About these data: all values are estimated by a machine-learned model of the named method and are neither calculated nor measured. Some random noise has been added.

Surrogate HSE06 | a monovacancy with two Sb and one Al substituted in its first shell in Ge | total association energy (energy released when the vacancy and all dopants come together, all species neutral) | 3.44 eV
With the surrogate r2SCAN functional, the segregation energy per dopant atom for the Ru/SiGe(001) heterointerface hosting the Sc interstitial (remark: an idealized interface) works out to -2.0 eV.
Entry for interstitial S immediately neighbouring one Cu atom in an interstitial position in SiGe, ordered as zinc blende (the real alloy is random): surrogate HSE06 neutral-pair binding energy (positive when the pair is more stable than its separate neutral parts) = 1.0 eV.
Our surrogate HSE06 estimate of the pair binding strength (energy by which the neutral pair lies below its separate neutral constituents) for Se on the O sublattice adjacent to an extra Mo atom between lattice sites in SrTiO3 is 0.92 eV.
The surrogate HSE06 prediction for the defect-pair binding energy (all species neutral, positive for attraction) of Hf substituting for Ge directly beside substitutional H on the Ge site in SiGe, ordered as zinc blende (the real alloy is random) is 1.86 eV.
Based on surrogate r2SCAN+rVV10, the relaxed film-substrate work of separation for Au(111) on rutile-type SnO2(110) with 1 ML of B trapped beneath the film (remark: this method failed a lab check: a work of adhesion's change between two substrates) is estimated at 2.0 J/m2.
